Surrogate-model predictions

{"compound": "Cu3Au(111)/matlockite-type LaOCl(001)", "method": "ML-predicted r²SCAN+rVV10", "remark": "this method failed a lab check: a work of adhesion's change between two substrates", "work of interfacial separation per unit area [J/m^2]": 0.48}